Compound, Space group, Method, Result
BaAg2Au3, Cmcm, ML-r²SCAN, plasma energy ħω_p 3.76 eV
TiTaNbMo, Imm2, ML-r²SCAN, plasma energy ħω_p 5.44 eV
Ir11W, Cmmm, ML-r²SCAN, plasma energy ħω_p 7.00 eV
Sr6Au2NS, P21/c, ML-r2SCAN+rVV10, plasma energy ħω_p 1.75 eV
FeCo3P4, Pm, ML-r²SCAN, plasma energy ħω_p 2.81 eV
Al3RhIn2, P-3m1, ML-r²SCAN, plasma energy ħω_p 5.65 eV
Cr2Co3Pt3, P-6m2, ML-r²SCAN, plasma energy ħω_p 3.59 eV
MgVRhFe, P4mm, ML-r²SCAN, plasma energy ħω_p 2.52 eV
YCaGe3, Cmcm, ML-r²SCAN, plasma energy ħω_p 3.52 eV
Ni2TiSb, P63/mmc, ML-r²SCAN, plasma energy ħω_p 2.67 eV
Ni3RhAs4, Pm, ML-r²SCAN, plasma energy ħω_p 3.85 eV
TiTe12Pd17, P2, ML-r2SCAN+rVV10, plasma energy ħω_p 2.37 eV
TlCu2GeTe4, I-42m, ML-r2SCAN+rVV10, plasma energy ħω_p 2.42 eV
VPd9Bi2, P4/mmm, ML-r²SCAN, plasma energy ħω_p 2.53 eV
SrCu2Ge3, P6/mmm, ML-r²SCAN, plasma energy ħω_p 4.99 eV
YAgSi, Pnma, "an ML model of the bands' velocities (r2SCAN, with PBEsol's spin-orbit correction)", Drude plasma frequency calculated with r2SCAN 1.21 eV